Source of all values: a machine-learned model estimating the named method's output, not calculations or measurements. Some random noise has been added.

System: the defect in α-germanium made by adding the Na interstitial to the dopant-decorated vacancy N2V; functional: estimated HSE; trapping energy (energy released when the neutral cluster binds one more neutral interstitial): 3.22 eV.
Estimated HSE pair binding energy (neutral defects, > 0 is attractive) for an Y–Ca defect pair (Y_Ge–Ca_Ge) in diamond-cubic Ge (Fd-3m, no. 227): 2.5 eV.
The entry for a nearest-neighbor Zn_Ge–C_Ge pair in zinc blende Si0.5Ge0.5 (long-range-ordered alloy) records the estimated HSE association energy (positive if bound) for neutral pair from neutral constituents as about 0.28 eV.
The value we adopt for the estimated HSE binding energy of the complex (energy released on pairing) for neutral pair from neutral constituents of the Al_Ge–P_Ge center in Ge is 1.6 eV.
For a system consisting of one Pd atom in an interstitial position bound to the GaV cluster in diamond cubic Si (Fd-3m), the estimated HSE interstitial trapping energy (energy before capture minus energy after, neutral charge states throughout) is 3.79 eV.
